Estimates, from a fitted model

# ML-estimated heat conductivity [W/(m K)]; ML-estimated Debye temperature θ_D [kelvin]
Pnma Ti3As7Pd, 3.78 390
I41/a LiY0.7Lu0.3F4, 4.51 400
Eu₂P₆O₁₇, 2.80 390
Ba₁.₄₂La₀.₀₀₁F₁.₅₈, 19.8 210
YbErLuGaSi₄O₁₄, 4.14 500
CrAs₂, 6.4 430
La₂ZrTe₅, 1.01 210
Li₆La₄Cd₃Ge₅Se₂₂, 0.80 220
LiTb₃Ge₂O₉, 2.78 430
Zn₀.₂₆Co₀.₇₄Te, 3.80 220
KCaBi (P4/nmm, tetragonal), 1.77 190
ZnSiSb₂, 12.8 280
YbNiP2, 14.1 340
In₂Ag₃SbTe₄Se₂, 0.290 150
CsCl₀.₂₅Br₀.₇₅, 0.73 150
Cs₂SnI₅.₈Cl₀.₂, 0.395 99
Bi₂Te₀.₀₅Se₂.₉₅, 1.05 180
Ag₂SiHgSe₄, 0.328 170
NaLaHf2O6, 2.64 460
Mg3Al2Ge3O12, 4.30 660
Na₀.₀₃Li₀.₉₇F, 8.6 680
NaGePO, 4.82 340
Fe₁₇S₁₈, 6.2 310
GePbSe₂, 0.69 170